Estimates for ideal, clean interfaces

## RuAs₂(010) (Pnnm) with an AlInAs₂(112) (P-4m2) [zincblende (110)] overlayer
ML-r2SCAN+rVV10 results
work of separation per unit area: 0.93 J/m2

## Mo-ended Mo₃Si(110) with a Pt(111) overlayer
ML-r2SCAN+rVV10 results
remark: this method has passed no lab check, and failed one on pairs that react
interface separation energy: 5.02 J/m2

## ZnTe(110) (F-43m) with a Nb₃Pt(110) (Pm-3n) overlayer
ML-r2SCAN+rVV10 results
remark: this method failed a lab check: work of separation
work of separation per unit area: 2.18 J/m2

## BeO(10-10) (P6₃mc) with a SnTe(111) (Fm-3m) overlayer
ML-r2SCAN+rVV10 results
work of separation per unit area: 0.31 J/m2

## AgTcO₄(101) (I4₁/a) with a Ta₂GaC(0001) (P6₃/mmc) overlayer
ML-r2SCAN+rVV10 results
remark: this method failed a lab check: work of separation
work of separation per unit area: 3.93 J/m2

## CsPbF₃(110) (Pm-3m) with a NbGa₃(101) (I4/mmm) overlayer
ML-r2SCAN+rVV10 results
remark: this method failed a lab check: work of separation
work of separation per unit area: 0.72 J/m2

## MgMoN₂(0001) (P6₃/mmc) with an YPO₄(110) (I4₁/amd) overlayer
ML-r2SCAN+rVV10 results
work of separation per unit area: 0.99 J/m2

## VRh₃(100) (Pm-3m) with a HoHg(111) (Pm-3m) overlayer
ML-r2SCAN+rVV10 results
work of separation per unit area: 3.75 J/m2

## KNiF₃(100) (Pm-3m) with a PaAs₂(001) (P4/nmm) overlayer
ML-r2SCAN+rVV10 results
remark: this method failed a lab check: work of separation
work of separation per unit area: 0.94 J/m2

## TiSe(10-10) (P6₃/mmc) with an YB₁₂(110) (Fm-3m) overlayer
ML-r2SCAN+rVV10 results
work of separation per unit area: 2.26 J/m2

## Al(100) (Fm-3m) with a TmIn₃(100) (Pm-3m) overlayer
ML-r2SCAN+rVV10 results
work of separation per unit area: 1.8 J/m2

## Ta₅B₆(010) (Cmmm) with an Os(0001) (P6₃/mmc) overlayer
ML-r2SCAN+rVV10 results
work of separation per unit area: 6.57 J/m2

## CaMoO₄(001) (I4₁/a) with a TmOI(001) (P4/nmm) overlayer
ML-r2SCAN+rVV10 results
work of separation per unit area: 0.3 J/m2

## Ti(0001) (P6₃/mmc) with a CoSi₂(111) (Fm-3m) overlayer
ML-r2SCAN+rVV10 results
work of separation per unit area: 4.41 J/m2

## P4/mmm TiAlN2(001) [rock salt (100)] on Fm-3m YSb(100)
ML-r2SCAN+rVV10 results
work of separation per unit area: 1.14 J/m2

## TaIr₃(110) (Pm-3m) with a FePd(001) (P4/mmm) overlayer
ML-r2SCAN+rVV10 results
work of separation per unit area: 5.83 J/m2

## CdSnP₂(101) (I-42d) with a ZrPtGe(001) (Pnma) overlayer
ML-r2SCAN+rVV10 results
remark: this method failed a lab check: work of separation
work of separation per unit area: 1.76 J/m2

## Nb₂C(100) (Pnma) with a HoRh(100) (Pm-3m) overlayer
ML-r2SCAN+rVV10 results
work of separation per unit area: 4.37 J/m2

## Im-3m Na(100) on I41/amd TaBO4(110)
ML-r2SCAN+rVV10 results
remark: this method failed a lab check: work of separation
work of separation per unit area: 0.83 J/m2

## TbHg(100) (Pm-3m) with a RuAl(100) (Pm-3m) overlayer
ML-r2SCAN+rVV10 results
work of separation per unit area: 4.45 J/m2

## Al-ended Ti₂AlC(0001) with a Fe(110) overlayer
ML-r2SCAN+rVV10 results
remark: this method has passed no lab check, and failed one on pairs that react
interface separation energy: 3.87 J/m2

## PbI₂(0001) (P6₃mc) [4H polytype] with a Cu₃Sn(100) (Pmmn) overlayer
ML-r2SCAN+rVV10 results
remark: this method failed a lab check: work of separation
work of separation per unit area: 0.25 J/m2

## LaCu₂(10-11) (P6/mmm) with a Pt₆Si₅(001) (P2₁/m) overlayer
ML-r2SCAN+rVV10 results
work of separation per unit area: 2.78 J/m2

## Pm-3m Ba3SnO(100) on P-4m2 AlGaAs2(112) [zincblende (110)]
ML-r2SCAN+rVV10 results
remark: this method failed a lab check: work of separation
work of separation per unit area: 1.26 J/m2